Calculated results with some random noise added

1. diamond-cubic Ge in Fd-3m, O atom at an interstitial site beside C at a Ge site: approximate HSE06 Fermi-level-dependent binding energy at the conduction band's bottom 0.42 eV
2. rhombohedral LaAlO3 in R-3c, complex of Mg substituting for Al and Sr at a site normally held by La at nearest-neighbour separation: approximate HSE06 (remark: the host may rearrange around Mg_Al–Sr_La(+2)) complex binding energy, Mg_Al(+2) + Sr_La(0) → Mg_Al–Sr_La(+2) 0.58 eV
3. diamond cubic Si in Fd-3m, nearest-neighbor pair of gallium in place of one silicon atom and an Au_Si substitution: approximate HSE06 binding energy (attraction positive) for Au_Si(0) + Ga_Si(-1) → Au_Si–Ga_Si(-1) 0.44 eV
4. monoclinic HfO2, substitutional Zr on the Hf site in the first coordination shell of the Ba-on-Hf substitution: approximate HSE06 (remark: the host may rearrange around Ba_Hf–Zr_Hf(0); the host may rearrange around Ba_Hf(0)) binding energy (positive if they attract) (between neutral defects) -0.19 eV
5. 4H-SiC, single H interstitial with S substituting for C as its nearest neighbour: approximate HSE06 E_B (neutral) 2.84 eV
6. GaP in F-43m, Ca_Ga with a neighbouring V_Ga in charge state -4, zinc-blende: approximate r2SCAN (remark: The guest and the vacancy have formal charges of one sign, so they may repel, and be kept together only by the definition; The r2SCAN search in 216 sites also met a path whose top is at only about 1.9 eV) activation energy for migration (in all three dimensions) 2.32 eV
7. wurtzite GaN, vacant nitrogen site next to a hydrogen interstitial: approximate HSE06 binding energy (attraction positive) for v_N(+1) + H_i(-1) → v_N–H_i(0) 1.65 eV
8. Ga2O3 in C2/m, migration of interstitial Br, β-phase, charge -1: approximate r2SCAN (remark: In r2SCAN a form with the displaced host atom further from the guest, or the host further rearranged, lies up to 0.2 eV below the lowest compact form) diffusion barrier (along [0 1 0]) 0.71 eV
9. cubic BN, Si in place of one B atom: approximate HSE06 position of the +1/-1 level above the VBM 5.86 eV
10. α-Al2O3 in R-3c, Ca on the Al sublattice next to the F-on-O substitution: approximate HSE06 stabilization energy of the pair in Ca_Al(-1) + F_O(-1) → Ca_Al–F_O(-2) 0.49 eV
11. zircon (ZrSiO4), V_O vacancy next to a H_i interstitial: approximate HSE06 binding energy (positive if they attract) (v_O(0) + H_i(-1) → v_O–H_i(-1)) 0.7 eV
12. wurtzite AlN in P63mc, Ti on Al's site next to Y on Al's site: approximate HSE06 ε(+1/0) measured down from the conduction band edge 2.32 eV